Surrogate-model predictions

| compound | functional | remark | work of separation [J m⁻²] |
|---|---|---|---|
| Pnma IrSi(011) on I4/mmm SrO2(001) | surrogate r2SCAN+rVV10 | this method failed a lab check: work of separation | 2.54 |
| RhTe(10-11)/MoSi2(110) | surrogate r2SCAN+rVV10 | - | 3.01 |
| P6322 Ni3N(0001) on Pm-3m TiTc(111) | surrogate r2SCAN+rVV10 | - | 5.18 |
| NbIr(101)/trigonal SiO2(01-11) | surrogate r2SCAN+rVV10 | this method failed a lab check: work of separation | 2.23 |